Approximate values: calculated results with some random noise added.

With exchange and correlation described by approximate HSE06, the transition level ε(2−/3−) measured from the VBM for F at the O position adjacent to a N monovacancy in sinoite (disilicon dinitride oxide) (remark: F_O–v_N can rearrange into a lower defect; at or just beyond a band edge in HSE06) is 6.75 eV.
Density functional theory with approximate HSE06 puts the transition level ε(3−/4−) measured from the VBM for Zn on Ga's site next to a vacancy of In in InGaZnO4 (P2/m, an ordered alloy) (remark: Zn_Ga–v_In(-4) can rearrange into a lower defect; Zn_Ga–v_In(-4) may not be converged; Zn_Ga–v_In can rearrange into a lower defect) at 1.85 eV.
Density functional theory with approximate PBE0 puts the transition level ε(0/−) measured from the VBM for a Ge monovacancy in rutile germanium dioxide (P42/mnm) (remark: v_Ge(0) can rearrange into a lower defect; the host may rearrange around v_Ge(0); the host may rearrange around v_Ge(-1); v_Ge can rearrange into a lower defect) at 2.50 eV.
The approximate r²SCAN data give the transition level ε(+/0) measured from the VBM for As at the Si position adjacent to an O monovacancy in quartz (silica) (P3221) (remark: the host may rearrange around As_Si–v_O(+1)) as 4.76 eV.
What does approximate HSE06 give for the transition level ε(6−/7−) measured from the VBM of Mg at the Hf position adjacent to Ta at the Hf position in orthorhombic hafnium oxide (Pca21) (remark: some electrons of Mg_Hf–Ta_Hf(-6) may be the host's own; Mg_Hf–Ta_Hf(-6) may not be converged; some electrons of Mg_Hf–Ta_Hf(-7) may be the host's own; Mg_Hf–Ta_Hf(-7) may not be converged)? about 5.98 eV.
When a B antisite on the N site adjacent to the H interstitial in hexagonal boron nitride is treated with approximate PBE0, the transition level ε(0/−) measured from the VBM is 3.56 eV.
The approximate HSE06 data give the transition level ε(+/0) measured from the VBM for Ge at the Ga position adjacent to the N self-interstitial in wurtzite gallium nitride as about 1.81 eV.
Going by approximate r²SCAN, the transition level ε(2−/3−) measured from the VBM for a Ga antisite on the Sb site adjacent to a Ga antisite on the Sb site in zinc-blende gallium antimonide should be about 0.6 eV.
As for Y at the Ge position adjacent to the H interstitial in alpha-quartz germanium dioxide (remark: the host may rearrange around Y_Ge–H_i(+2)), the transition level ε(2+/+) measured from the VBM with approximate HSE06 comes out at about 1.51 eV.
For La at the Al position adjacent to Ti at the Al position in alpha-alumina, the approximate HSE06 transition level ε(0/−) measured from the VBM is about 5.8 eV.
Turning to an O monovacancy adjacent to an O monovacancy in monoclinic hafnium oxide (P21/c), the approximate r²SCAN transition level ε(2−/3−) measured from the VBM amounts to 4.2 eV.
Evaluating the transition level ε(0/2−) measured from the VBM for Si on Y's site next to Si on Y's site in cubic Y2O3 (Ia-3) (remark: the host may rearrange around Si_Y–Si_Y(0); the host may rearrange around Si_Y–Si_Y(-2)) with approximate HSE06 gives about 4.6 eV.
Here the transition level ε(0/−) measured from the VBM for Sc at the Hf position adjacent to an O monovacancy in monoclinic ordered Hf0.5Zr0.5O2 (Pc, ordered arrangement of the alloy atoms) is given by approximate r²SCAN as 3.69 eV.
With exchange and correlation described by approximate HSE06, the transition level ε(0/−) measured from the VBM for N on O's site next to Y on Ge's site in α-quartz GeO2 (P3121) (remark: N_O–Y_Ge can rearrange into a lower defect) is 3.42 eV.
We consider F at the N position adjacent to Ge at the Ga position in alpha-gallium nitride, for which the approximate HSE06 transition level ε(3+/+) measured from the VBM is 1.55 eV.
The approximate HSE06 number for the transition level ε(0/−) measured from the VBM of a Si monovacancy in β-silicon nitride (P63/m) (remark: v_Si can rearrange into a lower defect) is 1.1 eV.
Turning to an O monovacancy adjacent to an O monovacancy in hafnon (hafnium silicate), the approximate PBE0 transition level ε(0/2−) measured from the VBM amounts to 6.09 eV.
For C at the O position adjacent to Sr at the Hf position in m-hafnium oxide, the approximate HSE06 transition level ε(3−/4−) measured from the VBM is about 4.4 eV.
